ML estimates for real and hypothetical materials (not first-principles results)

[ML-DFT (r2SCAN)] amorphous SiO2–HfO2 dielectric stack incorporating a layer of Sm–Pb–O with cation fractions of 75% Sm and 25% Pb (remark: a learned potential made the glass; this method failed a lab check; the HfO2 is largely crystalline): Vth change = -0.632 V
[ML-DFT (r2SCAN)] Al2CoSi [Pnma]: predicted band gap = 0.00 eV
[ML-DFT (r2SCAN)] AuIrBa4 [I4/mcm]: E_f = -0.38 eV per atom
[ML-DFT (r2SCAN)] Ti4Sr3BaO12(001) surface [Pm]: E_surf = 1.16 J/m^2